Approximate values: calculated results with some random noise added.

With exchange and correlation described by approximate DFT (r2SCAN), the complex binding energy (> 0 is attractive) for Nb_Zr (q = +1) + F_i (q = -1) → (Nb_Zr-F_i) (q = 0) for Nb on Zr's site next to interstitial F in monoclinic ZrO2 (P21/c) (remark: Nb_Zr–F_i can rearrange into a lower defect; F_i can rearrange into a lower defect) is 0.46 eV.
Density functional theory with approximate DFT (r2SCAN) puts the complex binding energy (> 0 is attractive) for Fe_Ga (q = -1) + H_i (q = +1) → (Fe_Ga-H_i) (q = 0) for Fe_Ga–H_i in β-Ga2O3 at 0.54 eV.
Turning to N_O–Ti_Hf in monoclinic HfO2, the approximate hybrid DFT (HSE06) complex binding energy (> 0 is attractive) for N_O (q = -1) + Ti_Hf (q = -2) → (N_O-Ti_Hf) (q = -3) amounts to -0.5 eV.
Approximate hybrid DFT (HSE06) puts the complex binding energy (> 0 is attractive) for Ca_Ga (q = 0) + V_N (q = +1) → (Ca_Ga-V_N) (q = +1) for Ca_Ga–V_N in wurtzite GaN (P6_3mc, no. 186) at 1.8 eV.
The predicted complex binding energy (> 0 is attractive) for Al_Si (q = -1) + Cl_C (q = +2) → (Al_Si-Cl_C) (q = +1) for Al_Si–Cl_C in 4H-CSi (P6_3mc, no. 186), using approximate DFT (r2SCAN), is about 1.5 eV.
For a system consisting of O_N–H_i in beta-N4Si3, the approximate hybrid DFT (HSE06) complex binding energy (> 0 is attractive) for O_N (q = +1) + H_i (q = +1) → (O_N-H_i) (q = +2) is about -0.88 eV.
Evaluating the complex binding energy (> 0 is attractive) for Li_Ga (q = 0) + S_O (q = +2) → (Li_Ga-S_O) (q = +2) for Li_Ga–S_O in β-Ga2O3 (C2/m, no. 12) with approximate DFT (r2SCAN) gives 3.81 eV.
The approximate hybrid DFT (HSE06) data give the complex binding energy (> 0 is attractive) for Fermi level at the valence band maximum for B on Ga's site next to interstitial N in wurtzite GaN (P63mc) as about 1.76 eV.
The predicted complex binding energy (> 0 is attractive) for F_C (q = +1) + V_C (q = -1) → (F_C-V_C) (q = 0) for F on C's site next to a vacancy of C in 4H-SiC (P63mc), using approximate DFT (r2SCAN), is about 2.2 eV.
Approximate hybrid DFT (HSE06) | Sr_La–V_La in hexagonal La2O3 (remark: Sr_La–v_La(+1) can rearrange into a lower defect; the host may rearrange around Sr_La–v_La(+1); a lower state of Sr_La–v_La(+1) may be missing; the host may rearrange around Sr_La(+1); the host may rearrange around v_La(0)) | complex binding energy (> 0 is attractive) for Sr_La (q = +1) + V_La (q = 0) → (Sr_La-V_La) (q = +1) | about 1.41 eV
